A fitted model's guesses for possibly hypothetical materials (not first-principles results)

compound  symmetry  case  functional  remark  result
K2Au2SnS4  P-1, No. 2  As_S  ML-HSE  further charges may be stable  transition level ε(0/-) measured from the VBM 1.42 eV
ZnAlMoS4  P-6m2, No. 187  -  ML-r²SCAN  -  ΔH_f -0.96 eV atom⁻¹